Surrogate-model predictions

crystal & space group & system & functional & remark & result \\
\hline
monoclinic gallium sesquioxide & - & Cl–F defect pair (Cl_{i}–F_{O}) & estimated DFT-HSE06 & shallow levels aren't counted & (+1/0) defect level above the top of the valence band 2.66 eV \\
ZnS & F-43m & Br migration by the interstitial mechanism, zinc-blende, charge +3 & ML-estimated DFT-r2SCAN & - & migration barrier 1.17 eV \\
HfO2 & Pca21 & Mn migration by the interstitial mechanism, polar orthorhombic, charge +1 & surrogate DFT-r2SCAN & - & migration barrier 2.27 eV \\
zircon (ZrSiO4) & - & La–C defect pair (La_{Zr}–C_{O}) & ML-DFT-HSE06 & shallow levels aren't counted & (+3/+1) defect level above the top of the valence band 2.74 eV \\
4H-carborundum & - & I–F defect pair (I_{Si}–F_{C}) & ML-DFT-HSE06 & shallow levels aren't counted & (+4/+3) defect level above the top of the valence band 0.48 eV \\
bixbyite diindium trioxide & Ia-3, No. 206 & F–Cl defect pair (F_{i}–Cl_{O}) & ML-predicted DFT-HSE06 & - & E_bind (n-type limit, EF = Ec, positive means attraction) 0.69 eV \\
InGaZnO4 (indium gallium zinc oxide) & P2/m, No. 10 & vacancy–Sr defect pair (v_{In}–Sr_{In}), ordered arrangement of the alloy atoms & ML-estimated DFT-HSE06 & - & E_bind (neutral defects, positive means attraction) 1.42 eV \\
diamond cubic Si & Fd-3m & Ga on Si's site next to P on Si's site & ML-estimated DFT-HSE06 & - & E_bind (neutral defects, positive means attraction) 1.93 eV \\
hafnon (hafnium(IV) silicate) & - & Te–N defect pair (Te_{O}–N_{O}) & surrogate DFT-HSE06 & shallow levels aren't counted & (+2/+1) defect level below the bottom of the conduction band 5.34 eV \\
wurtzite gallium mononitride & P63mc, No. 186 & Zn–Ag defect pair (Zn_{Ga}–Ag_{Ga}) & ML-predicted DFT-HSE06 & - & E_bind (Ag_{Ga}⁻¹ + Zn_{Ga}⁻¹ → (Ag_{Ga}-Zn_{Ga})⁻², positive means attraction) -0.2 eV \\
θ-aluminum(III) oxide & - & Se interstitial migration, -2 charge state & ML-predicted DFT-r2SCAN & - & migration barrier 1.27 eV \\
sphalerite zinc monoselenide & - & Nb–Ge defect pair (Nb_{Zn}–Ge_{Zn}) & ML-predicted DFT-HSE06 & - & E_bind (Ge_{Zn}⁰ + Nb_{Zn}⁻¹ → (Ge_{Zn}-Nb_{Zn})⁻¹, positive means attraction) 0.27 eV \\